None of the values below was calculated or measured; each is a machine-learned estimate of what the named method would yield. Some random noise has been added.

For a system consisting of N-ended Ta<sub>2</sub>N(-12-11) (ε-Fe2N structure) coated with TiN(001), with an amount of Cl equivalent to 0.50 ML at the boundary (remark: not checked against measurements), the ML-predicted r2SCAN separation energy per unit area (after relaxation, impurity kept on the side that minimizes the energy) is 0.9 J m⁻².
The short answer is that the ML-predicted r2SCAN+rVV10 relaxed work of separation (impurity left on the energetically preferred surface) for Sb(0001)/C-ended W<sub>2</sub>C(110) (ζ-Fe2N structure) with P at a dose of 2.5e14 cm^-2 between film and substrate (remark: this method has passed no lab check, and failed one on pairs that react) is 1.0 J m⁻².
In the case of a film of Pd(111) on PdCoO<sub>2</sub>(01-12) (delafossite structure) with N at a coverage of 0.50 ML at the interface (remark: this method has passed no lab check, and failed one on pairs that react), the interfacial work of separation (both surfaces relaxed, impurity retained by the one that binds it more strongly) from ML-predicted r2SCAN+rVV10 is about 0.8 J m⁻².
Our ML-predicted r2SCAN estimate of the dopant segregation energy (best interface site relative to the semiconductor interior, negative if the interface is preferred) for an interface between NiZn and Si(001) containing N on a host lattice site (remark: an idealized interface) is about -1.7 eV.
The ML-predicted r2SCAN prediction for the interfacial segregation energy of the Li interstitial sitting between the Mg film and the Si(001) surface (remark: an idealized interface) is -0.3 eV.
The pairing energy (neutral pair from neutral constituents, energy released on pairing) obtained with ML-predicted HSE06 for Bi on N's site next to Te on N's site in wurtzite GaN (P63mc) is 0.1 eV.
In this work, the segregation energy (negative when the best interface site is more stable than a site inside the semiconductor) for one B atom in an interstitial position at the interface of Si(110) with an overlayer of TaGe<sub>2</sub> (CrSi2 type) (remark: an idealized interface) at the ML-predicted r2SCAN level is about -4.3 eV.
